Values estimated by a neural network (not simulated directly)

Formula & Space group & Functional & Volume-normalized absorption cross section of a small nanosphere in water (700–1350 nm) [μm²/μm³] \\
\hline
ZnAuHfZr & F-43m, No. 216 & ML-DFT (r2SCAN) & 6.3 \\
BaPt3Ga2 & P6/mmm & ML-DFT (r2SCAN) & 3.6 \\